Surrogate-model predictions

hafnium dioxide (HfO₂) (Pca2₁, no. 29), S dopant on an O site neighboring a Sn dopant on a Hf site (S_{O}–Sn_{Hf}) by estimated HSE06 -> Eb for neutral defects (energy released on pairing) 0.65 eV